Rough figures, taken from calculations and perturbed at random

| crystal | symmetry | case | theory | remark | result |
|---|---|---|---|---|---|
| 4H-SiC | - | complex of substitutional P on the C sublattice and S replacing a C atom | approximate HSE06 | at or just beyond a band edge in HSE06 | transition level above valence band (0/-1) 2.43 eV |
| wurtzite GaN | - | one Zn atom in place of a host Ga atom and one In atom in place of a host Ga atom side by side | approximate HSE06 | - | equilibrium binding energy at mid-gap -0.02 eV |
| α-quartz SiO2 | - | first-neighbour pair formed by a single C atom replacing O and an extra K atom between lattice sites | approximate HSE06 | C_O–K_i(+2) may not be converged | charge-conserving binding energy for C_O(+1) + K_i(+1) → C_O–K_i(+2) 0.21 eV |
| Hf0.5Zr0.5O2 in hafnia's polar orthorhombic form, with Hf and Zr in alternate (001) planes | - | complex of an extra H atom between lattice sites and C at a site normally held by O at nearest-neighbour separation | approximate HSE06 | - | reaction energy gain for C_O(+2) + H_i(+1) → C_O–H_i(+3) 0.55 eV |
| α-Al2O3 | - | first-neighbour pair formed by one Si atom in place of a host Al atom and N occupying one O site | approximate HSE06 | - | binding energy (positive if they attract) (N_O(0) + Si_Al(+1) → N_O–Si_Al(+1)) 0.44 eV |
| crystalline InGaZnO4, with Ga and Zn ordered in rows | - | Zn at a site normally held by Ga and substitutional Zn on the Ga site side by side | approximate HSE06 | - | fixed-charge binding energy for Zn_Ga(0) + Zn_Ga(0) → Zn_Ga–Zn_Ga(0) -0.13 eV |
| monoclinic HfO2 | - | complex of Al in place of one Hf atom and an O vacancy | approximate HSE06 | - | ε(+2/+1) − E_V 0.66 eV |
| m-ZrO2 | - | complex of substitutional La on the Zr site and the Ga_Zr substitutional defect at nearest-neighbour separation | approximate HSE06 | the host may rearrange around Ga_Zr–La_Zr(+1); a lower state of Ga_Zr–La_Zr(+1) may be missing; the host may rearrange around Ga_Zr–La_Zr(0) | transition level above valence band (+1/0) 0.3 eV |
| beta-Ga2O3 | C2/m | nearest-neighbor pair of Zn at a Ga site and Li on the Ga site | approximate HSE06 | - | binding energy at E_F = the conduction band's bottom -0.89 eV |